Pb2B in P63/mmc, (10-13) surface | ML-DFT-r2SCAN | WF 3.88 eV
Rb3Pt in P21/m, (001) surface | ML-DFT-r2SCAN | WF 1.96 eV
Nb3MnP4 in Pmm2, (012) surface | ML-DFT-r2SCAN | WF 4.43 eV
ScLa2Fe6Si6 in I4/mmm, (001) surface | ML-DFT-r2SCAN | WF 2.13 eV